ML-DFT-r2SCAN predicts that Sc2VAu9 (P4/mmm, #123) has a lowest free-carrier plasma energy of 3.19 eV.

ML-DFT-r2SCAN gives Ti6CoAu2 (P-62m) a lowest free-carrier plasma energy of 1.51 eV.

ML-DFT-r2SCAN gives Zr4Al4Si3N3 (P-6, #174) a lowest free-carrier plasma energy of 1.72 eV.

ML-DFT-r2SCAN predicts that TeIrGe3 (I4mm) has a lowest free-carrier plasma energy of 3.19 eV.

ML-DFT-r2SCAN gives Mg3Nb4Zn5Rh (P-62m, #189) a lowest free-carrier plasma energy of 1.99 eV.

ML-DFT-r2SCAN predicts that Zr5Ni4Ir (P4/mmm, #123) has a lowest free-carrier plasma energy of 3.19 eV.

ML-DFT-r2SCAN predicts that W11Ru4 (P4_2/mnm, #136) has a lowest free-carrier plasma energy of 3.03 eV.

ML-DFT-r2SCAN gives Sc2AlCo5Ni3B5 (R-3m, #166) a lowest free-carrier plasma energy of 2.27 eV.